Estimates for ideal, clean interfaces

According to ML-estimated r2SCAN+rVV10, FeB-structured TiB(101) covered by Cd(0001) (remark: this method has passed no lab check, and failed one on pairs that react) has a work of separation (WoS) of 2.14 J/m2.